Output of a DFT surrogate for possibly hypothetical materials (not simulated directly):

We ran ML-r2SCAN with HSE06 band edges on the interface between NbPt2 and diamond(100) (remark: this method failed a lab check) and found that its electron barrier height is 4.2 eV. When the interface between ScAl3 and SiGe(110) is calculated with ML-r2SCAN with HSE06 band edges (remark: this method failed a lab check), the electron barrier height is 0.6 eV. When the interface between CaAl2 and InAlP2(001) is calculated with ML-r2SCAN with HSE06 band edges (remark: this method failed a lab check), the electron barrier height is 0.7 eV. We ran ML-r2SCAN with HSE06 band edges on the interface between V3Pt and β-Ga2O3(100) (remark: this method failed a lab check) and found that its electron barrier height is 0.3 eV.